Machine-learning estimates, not calculations

ML-predicted HSE06 run on monoclinic hafnium oxide in No. 14, oxygen-silicon pair (O_Hf–Si_Hf) finished: binding energy (positive if they attract) (O_Hf(+1) + Si_Hf(0) → O_Hf–Si_Hf(+1)) = 1.11 eV
ML-estimated r2SCAN run on 4H-silicon carbide, Mgᵢ migration, +2 charge state finished: migration barrier = 2.49 eV
surrogate HSE06 run on hexagonal gallium nitride, arsenic-titanium pair (As_N–Ti_Ga) finished: binding energy (positive if they attract) (between neutral defects) = 0.29 eV